Machine-learning estimates for known or invented materials (not first-principles results)

Task: estimate the ML-r²SCAN result for the Sc4O7 (001) surface in P-1.
Answer: ionization energy 6.45 eV

Q: What does ML-r²SCAN give for the La3O3Cl (11-23) surface in R-3?
A: The ionization energy is 2.47 eV.

Task: estimate the ML-r²SCAN result for the CaZn2N2 (10-11) surface in P-3m1.
Answer: ionization energy 3.32 eV

Q: What does ML-r²SCAN give for the AuHfW2O8 (14-1) surface in P2/c?
A: The ionization energy is 5.88 eV.